Estimates, from a fitted model

# ML-estimated heat of formation [eV/atom]; ML-estimated highest optical phonon frequency [cm⁻¹]; ML-estimated thermal conductivity [W/(m K)]
CeMo2 | 0.00, 277, 16.9
Rb2TcI6 | -0.90, 202, 0.58
CsAl6FeAg10F32 | -2.71, 656, 1.16
Sc2Si | -0.80, 331, 6.1
K18Sr4SiO15 | -1.92, 545, 1.31
NiBr2O6 | -0.25, 911, 2.98
Hf2ON2 | -2.47, 753, 9.7
Mg2P6 | -0.43, 476, 5.1